Machine-learning estimates, not calculations

surrogate r²SCAN+rVV10 gives a ZrNi3(0001)/La2Si2O7(001) junction (remark: this method failed a lab check: work of separation) a work of separation per unit area of 1.64 J/m². surrogate r²SCAN+rVV10 gives Pm-3m SrTl(110) on P63/m Ti3Se4(10-10) a work of separation per unit area of 1.1 J/m². surrogate r²SCAN+rVV10 gives a NbP(101)/TiO2(101) [I4_1/amd] junction (remark: this method failed a lab check: work of separation) a work of separation per unit area of 0.99 J/m². surrogate r²SCAN+rVV10 predicts that a Co2FeAl(110)/PtP2(100) junction (remark: this method failed a lab check: work of separation) has a work of separation per unit area of 3.23 J/m². surrogate r²SCAN+rVV10 gives a LuIr2(100)/Zr3Si(100) junction a work of separation per unit area of 4.52 J/m². surrogate r²SCAN+rVV10 predicts that a Ni(100)/Cu2CdSnTe4(001) junction (remark: this method failed a lab check: work of separation) has a work of separation per unit area of 2.19 J/m². surrogate r²SCAN+rVV10 predicts that a TaN(10-10) [P-6m2]/Pt3Si(110) junction has a work of separation per unit area of 2.07 J/m². surrogate r²SCAN+rVV10 predicts that a Dy(0001)/CaSO4(100) junction (remark: this method failed a lab check: work of separation) has a work of separation per unit area of 1.17 J/m². surrogate r²SCAN+rVV10 predicts that a Cu3Ge(100)/hexagonal Co(0001) junction has a work of separation per unit area of 3.4 J/m². surrogate r²SCAN+rVV10 predicts that NiAl(110) on Bi2O3(010) (bismite structure) (remark: this method failed a lab check: a work of adhesion's change between two substrates) has an interface separation energy of 0.87 J/m². surrogate r²SCAN+rVV10 gives a Co2FeAl(111)/Li2S(111) junction (remark: this method failed a lab check: work of separation) a work of separation per unit area of 1.73 J/m². surrogate r²SCAN+rVV10 predicts that a TaN(10-10) [P-62m]/Ni3B(010) junction has a work of separation per unit area of 4.47 J/m².